# Learned estimates of DFT results for known or invented materials (not calculations)

We ran ML-r2SCAN+rVV10 on AgScCa₃Sr₃Te₈ in P3̄, No. 147 and found that its elastic shear modulus is 22.9 GPa.

When ZnMg₂GeTe₂Se₂ in C2, No. 5 is calculated with ML-r2SCAN+rVV10, the elastic shear modulus is 15.7 GPa.

We ran ML-DFT-r2SCAN on U₃O₁₀H₂ in P1̄, No. 2 and found that its elastic shear modulus is 27.0 GPa.

When Cr₂Sr₅N₆ in C2/c, No. 15 is calculated with ML-DFT-r2SCAN, the elastic shear modulus is 39.8 GPa.